# Output of a DFT surrogate for real and hypothetical materials

| Compound | Symmetry | System | Method | Remark | Result |
|---|---|---|---|---|---|
| Cd(0001) on V-ended SrVO3(001) (cubic perovskite structure) | - | - | ML-r²SCAN+rVV10 | this method failed a lab check | separation work 0.7 J m⁻² |
| In7GaSb8 | No. 216 | one gallium and one indium atom with their lattice sites swapped, charge: 0 | ML-r²SCAN+rVV10 | - | formation energy of a close antisite pair -0.1 eV |
| BeGaAl2AsTeSe3 | No. 1 | - | ML-r²SCAN | - | formation enthalpy -0.8 eV per atom |
| RhPd3 | Pm-3m | (111) surface | an ML model of the study of adsorption in HSE06 (starting from r²SCAN's structures) | - | adsorption energy E_ads of O at the HSE06 level 0.9 eV |
| BaGeSi | P213 | - | ML-r²SCAN | - | bulk modulus K 52 GPa |
| KNbO3/BiLuO3 interface (substrate: PrScO3(001)) | - | - | an ML model of a dielectric-dependent hybrid with spin–orbit coupling | this method failed a lab check | valence-band offset (KNbO3 minus BiLuO3) -0.9 eV |
| AsTe | P21/c | temperature: 300 | ML-r²SCAN+rVV10 | - | Tr(κL)/3 of the isotopically pure material at 300 K (BTE, r2SCAN functional) 0.8 W/m·K |
| Zr (0001)/HfGeO4 (001) | - | - | ML-r²SCAN+rVV10 with HSE06 band edges | - | electron barrier height 1.7 eV |